Estimates from a network trained on simulations for real and hypothetical materials (not calculations):

Rb3NaSm4S8 in Cm by ML-r²SCAN+rVV10 and r²SCAN => intensity of the strongest infrared line 1376 km/mol
As2CrLiO7 in P2_1, (100) facet, from the bulk band edges by ML-HSE06 => EA 4.62 eV
InO6TiV2 in R3 by ML-r²SCAN+U => Debye temperature T_D 532 K
C8H8Cl2CoN4 in I4_122 by ML-r²SCAN+rVV10 and HSE06 => highest longitudinal piezoelectric charge constant d 0.0 pC/N
Ag3Se4V in P-43m by ML-r2SCAN => vibrational free energy at 1000 K -474 meV/atom
AsBa2F10H in P-1 by ML-r²SCAN + spin-orbit coupling => SOC-induced valence-band spin splitting 0.00 meV
Ge2La2Si in Cmcm by ML-r2SCAN => stiffness coefficient c13 47 GPa
Ra2(OH)2IBr in P3m1 by ML-r²SCAN shifted to the HSE06 gap => Abbe value 35.9